These calculated values have been blurred a little, so none is exact.

If you need the segregation energy from bulk Si<sub>0.5</sub>Ge<sub>0.5</sub> for the Si<sub>0.5</sub>Ge<sub>0.5</sub>/Si(110) heterojunction with F incorporated interstitially at the interface (at a coverage of 0.6 × 10¹⁴ atoms cm⁻²) (remark: the alloy is an ordered stand-in), approximate DFT (r2SCAN) gives 0.09 eV.
The approximate r²SCAN (VASP, relaxed) functional places the energy change on segregation from the bulk for Se for Ge in the film (site 1, with 3 Ti, 1 Ge and 3 Si as neighbours) at a contact of amorphous Ti0.50(Si,Ge)0.50 on Si0.5Ge0.5, sample 21 at -2.2 eV.
With exchange and correlation described by approximate r²SCAN+rVV10 with HSE06 band edges, the ΔE<sub>c</sub> (BaZnF<sub>4</sub> relative to AgInS<sub>2</sub>) for the BaZnF<sub>4</sub>(010)/AgInS<sub>2</sub>(110) interface is about 2.15 eV.
When Ti-vacancy-assisted migration of Ti-site Mn in hcp titanium (P6<sub>3</sub>/mmc) is treated with approximate DFT (r2SCAN), the formation energy ΔE<sub>f</sub> per vacancy is about 2.16 eV.
We consider the B-for-Ge substitution on the amorphous side of the Ti<sub>0.33</sub>(Si,Ge)0.67/Si<sub>0.5</sub>Ge<sub>0.5</sub> junction (sample 4, site 5, local environment: 3 Ti, 2 Ge, 1 Si), for which the approximate HSE06+SOC energy change on segregation from the bulk is about 0.0 eV.
In approximate DFT (r2SCAN), the energy change on moving the impurity from bulk silicon to the interface associated with Be in place of Ge or Si at the interface of Si0.5Ge0.5 on Si(110) (1.19×10¹⁴ per cm²) (remark: the alloy is an ordered stand-in) is -0.61 eV.
System: a Σ3 twist (110) grain boundary in Mo with O for its roomy atom; functional: approximate r²SCAN (Ansatz, on a learned potential's structure, mesh ang: 32); E<sub>seg</sub> per defect: about -0.2 eV.
